Surrogate-model predictions

According to ML-estimated DFT-r2SCAN, As migration by the vacancy mechanism in NiSi in Pnma (orthorhombic, on Ni's site, paired with a vacancy of Ni) has a migration barrier of 2.29 eV. According to ML-predicted DFT-HSE06, Al migration by the interstitial mechanism in InP in F-43m (zinc-blende, charge +1) has a migration barrier of 1.25 eV. According to ML-DFT-r2SCAN, Br migration by the interstitial mechanism in AlN in P63mc (wurtzite, charge +3) has a migration barrier of 1.97 eV. At the ML-predicted DFT-HSE06 level, Si migration by the interstitial mechanism in WS2 in P63/mmc (bulk 2H, charge +2) shows a migration barrier of 1.27 eV. At the surrogate DFT-HSE06 level, Br diffusing interstitially in zinc-blende BN in F-43m, No. 216 (charge state +3) shows a migration barrier of 3.52 eV. According to estimated DFT-r2SCAN, N diffusing interstitially in zinc-blende ZnTe in F-43m, No. 216 (charge state -2) has a migration barrier of 1.16 eV. According to ML-predicted DFT-HSE06, Ni migration by the interstitial mechanism in Ga2O3 in C2/m (β-phase, charge 0) has a migration barrier of 0.38 eV. According to estimated DFT-HSE06, N diffusing interstitially in θ-Al2O3 in C2/m, No. 12 (charge state +3) has a migration barrier of 1.36 eV. According to surrogate DFT-HSE06, the Mn–vacancy pair moving on the C sublattice in diamond-cubic C in Fd-3m, No. 227 (charge state -2) has a migration barrier of 7.05 eV. According to estimated DFT-r2SCAN, Hf migration by the interstitial mechanism in LiTaO3 in R3c (rhombohedral, charge +2) has a migration barrier of 2.24 eV. At the surrogate DFT-HSE06 level, Bi diffusing interstitially in hexagonal La2O3 in P-3m1, No. 164 (charge state +3) shows a migration barrier of 1.35 eV. At the estimated DFT-r2SCAN level, Ta diffusing interstitially in rhombohedral YOF in R-3m, No. 166 (charge state +5) shows a migration barrier of 2.34 eV.